ML-r2SCAN predicts that monoclinic ordered RhSn0.25Si0.75 (space group Pm) has an imaginary dielectric function ε_2 (interband only) at 0.75 eV of 9.9. ML-r2SCAN predicts that Cs2BO2(OH) (space group Pnma) has an n-type DOS effective mass of 0.50 m₀.